Estimated by a model fitted to DFT

Q: What does estimated r2SCAN+rVV10 give for TiB2(10-12) on Ba2In2O5(100) (remark: this method failed a lab check: work of separation)?
A: The interface separation energy is 5 J m⁻².

Q: What does estimated r2SCAN+rVV10 give for Ru7B3(10-10) on Fe(100)?
A: The interface separation energy is 4.6 J m⁻².

Q: What does estimated r2SCAN+rVV10 give for TaO2(100) on TmAu(111)?
A: The interface separation energy is 2 J m⁻².

Q: What does estimated r2SCAN+rVV10 give for Pnma IrGe(001) on Immm Ti3B4(001)?
A: The interface separation energy is 3.9 J m⁻².